Output of a DFT surrogate for known or invented materials.

ML-r2SCAN+rVV10 gives the La(001)–orthorhombic perovskite-type LaScO3(010) interface a spacing of 1.5 Å.